Compound & Space group & Method & Estimated band gap [eV] \\
\hline
lithium aluminum selenide & I-42d & ML-evGW0 & 5.05 \\